Li4Ge [I4/m, #87] was studied in ML-r2SCAN+rVV10, where its heat of formation equals -0.30 eV atom⁻¹.

Within ML-r2SCAN+rVV10, monolayer PdSe2 on Td-WTe2 is found to have an unrelaxed work of separation W_sep of 0.28 J/m².

Within ML-r2SCAN+rVV10, a film of hexagonal ZrB2(0001) on cubic C(111) (remark: this method failed a lab check) is found to have a separation work of 6.66 J/m².

Within ML-r2SCAN+rVV10, C4H12N6O3 [P-1, #2] is found to have a heat of formation of -0.36 eV atom⁻¹.

Cu2Mn3GaO8 [P4_32_12, #96] was studied in ML-r2SCAN+rVV10, where its shear modulus G equals 64 GPa.

Within ML-r2SCAN+rVV10, C24H21F2NO3 [P1, #1] is found to have an incompressibility of 12.0 GPa.

Ho on Sr's site in Sr3Mg2Cu2As4 [P-3m1] (in the growth that favours it most) was studied in ML-r2SCAN with HSE06 band edges (remark: further charges may be stable), where its formation energy ΔEf with the Fermi level at the center of the bandgap equals 1.25 eV.

LiCuRhF6 [C2/c, #15] was studied in ML-HSE06, where its ε∞ equals 2.70.

Within ML-r2SCAN+rVV10, Na4In3AlS8 [R-3m, #166] is found to have a shear modulus G of 35.8 GPa.

amorphous Al89Mo11 oxynitride with 50% N was studied in ML-r2SCAN+rVV10 (remark: a learned potential made the glass), where its density ρ equals 3.55 g/cm3.

Within ML-r2SCAN+D4, the (010) surface of Te2SO7 [Pmn21] is found to have a VBM depth below vacuum of 8.50 eV.

amorphous TeO2–GeO2 (62 mol% TeO2, 38 mol% GeO2) was studied in ML-r2SCAN+rVV10 (remark: a learned potential made the glass), where its formation energy equals -1.32 eV atom⁻¹.

La3GeSe2 [Immm, #71] was studied in ML-r2SCAN+rVV10, where its heat of formation equals -1.92 eV atom⁻¹.

Within ML-r2SCAN+U, Co3(C2O4)(TeO3)2 [C2/m, #12] (remark: without LO-TO splitting) is found to have a highest-frequency Γ mode without LO–TO splitting of 1617 1/cm.

HfAs [P2_13, #198] was studied in ML-r2SCAN (remark: without LO-TO splitting), where its highest-frequency Γ mode without LO–TO splitting equals 228 1/cm.

amorphous Si0.9Mg0.1O0.6N0.87 was studied in ML-r2SCAN+rVV10 (remark: a learned potential made the glass), where its modulus of elasticity in tension equals 178 GPa.

Within ML-r2SCAN+rVV10, amorphous Ni62Ge29Sn9 oxide (remark: a learned potential made the glass) is found to have a modulus of elasticity in tension of 97 GPa.

Mo in Pd at 600 K was studied in ML-r2SCAN, where its Gibbs free energy of grain boundary segregation equals -0.17 eV.

amorphous (Al2O3)0.192(La2O3)0.178(TiO2)0.315(SiO2)0.315 was studied in an ML model of a learned potential, where its density ρ equals 4.10 g/cm3.

Within ML-r2SCAN+rVV10, amorphous Ta35B28N37 (at.%, density 3.587 g/cm³) (remark: a learned potential made the glass) is found to have a formation energy of -0.35 eV atom⁻¹.

Within ML-r2SCAN, C10H16MnO9S [P21] is found to have an electronic dielectric permittivity εel (r2SCAN meta-GGA) of 2.65.

NZP (NaZr2(PO4)3) (temp. 300 K) was studied in ML-r2SCAN, where its isotope-pure lattice thermal conductivity (LTC) equals 1.61 W m⁻¹ K⁻¹.

Within ML-r2SCAN with HSE06's shift, amorphous Ta73Zr18Ti9 oxide (remark: a learned potential made the glass; this method failed a lab check) is found to have an estimated band gap energy by the Tauc method of 4.55 eV.

Within ML-r2SCAN, the AlHfCo6Si4(010) surface [Pmmm, #47] is found to have a r²SCAN ΔE_ads(N) of -1.00 eV.